Output of a DFT surrogate for known or invented materials (not simulated directly):

When a Sb<sub>3</sub>Al/a-HfSiO<sub>4</sub> stack is calculated with ML-DFT (r2SCAN) (remark: a learned potential made the glass), the unrelaxed interfacial separation energy per unit area is 0.7 J/m^2.

We ran ML-DFT (r2SCAN) on an Os<sub>3</sub>Ru/a-HfO<sub>2</sub> stack, with 4.5 O/nm² at the interface (remark: a learned potential made the glass) and found that its unrelaxed interfacial separation energy per unit area is 2.2 J/m^2.

When Sc3Rh on amorphous HfO2 is calculated with ML-DFT (r2SCAN) (remark: a learned potential made the glass), the unrelaxed interfacial separation energy per unit area is 3.7 J/m^2.

We ran ML-DFT (r2SCAN) on a NbSi/a-HfO<sub>2</sub> stack (remark: a learned potential made the glass) and found that its unrelaxed interfacial separation energy per unit area is 1.7 J/m^2.

We ran ML-DFT (r2SCAN) on a CoAl/a-ZrO<sub>2</sub> stack (remark: a learned potential made the glass) and found that its unrelaxed interfacial separation energy per unit area is 2.4 J/m^2.

We ran ML-DFT (r2SCAN) on CaRu on amorphous HfO2 with 2 O/nm² between them (remark: a learned potential made the glass) and found that its unrelaxed interfacial separation energy per unit area is 2.9 J/m^2.

When a Cr<sub>3</sub>La/a-SiO<sub>2</sub> stack is calculated with ML-DFT (r2SCAN) (remark: a learned potential made the glass), the unrelaxed interfacial separation energy per unit area is 2.1 J/m^2.

We ran ML-DFT (r2SCAN) on a Tc<sub>3</sub>Au/a-SiO<sub>2</sub> stack (remark: a learned potential made the glass) and found that its unrelaxed interfacial separation energy per unit area is 0.4 J/m^2.

When AuNb on amorphous SiO2 is calculated with ML-DFT (r2SCAN) (remark: a learned potential made the glass), the unrelaxed interfacial separation energy per unit area is 0.3 J/m^2.

We ran ML-DFT (r2SCAN) on a crystalline W<sub>3</sub>MoN<sub>4</sub>/a-Al<sub>2</sub>O<sub>3</sub> stack, with 7 O/nm² at the interface (remark: a learned potential made the glass) and found that its unrelaxed interfacial separation energy per unit area is 3.1 J/m^2.

When a crystalline HfAlN<sub>2</sub>/a-HfO<sub>2</sub> stack, with 7 O/nm² at the interface is calculated with ML-DFT (r2SCAN) (remark: a learned potential made the glass), the unrelaxed interfacial separation energy per unit area is 5.4 J/m^2.

When a CrTi/a-ZrO<sub>2</sub> stack is calculated with ML-DFT (r2SCAN) (remark: a learned potential made the glass), the unrelaxed interfacial separation energy per unit area is 4.2 J/m^2.

We ran ML-DFT (r2SCAN) on Co3La on amorphous HfSiO4 with 2 O/nm² between them (remark: a learned potential made the glass) and found that its unrelaxed interfacial separation energy per unit area is 2.0 J/m^2.

When Os3Al on amorphous SiO2 is calculated with ML-DFT (r2SCAN) (remark: a learned potential made the glass), the unrelaxed interfacial separation energy per unit area is 1.0 J/m^2.

We ran ML-DFT (r2SCAN) on a crystalline Ta<sub>3</sub>ZrC<sub>4</sub>/a-HfO<sub>2</sub> stack (remark: a learned potential made the glass) and found that its unrelaxed interfacial separation energy per unit area is 1.9 J/m^2.

We ran ML-DFT (r2SCAN) on a crystalline Ir<sub>3</sub>Cu/a-ZrO<sub>2</sub> stack (remark: a learned potential made the glass) and found that its unrelaxed interfacial separation energy per unit area is 1.4 J/m^2.